# Neural-network predictions for materials that may not exist (not first-principles results)

- Tb8La2Sn [P-31m]: ML-DFT (r2SCAN) elastic shear modulus 22.5 GPa
- Ag2TiO3 [C2/c]: ML-DFT (r2SCAN) (remark: without LO-TO splitting) highest Γ-point phonon frequency 744 cm-1